Estimates from a network trained on simulations for materials that may not exist (not first-principles results).

With ML-DD-RSH-CAM, we obtain for Ag vacancy in Ag5(HF2)2F8 (C2/m) (remark: further charges may be stable) an acceptor ionization energy (−/0) of 2.1 eV. With ML-r2SCAN, we obtain for amorphous niobium tellurium tin magnesium oxide (Nb₀.₃₄Te₀.₃₃Sn₀.₂₂Mg₀.₁₁O₂.₀₆) (remark: a learned potential made the glass) a dielectric constant κ (static) of 19.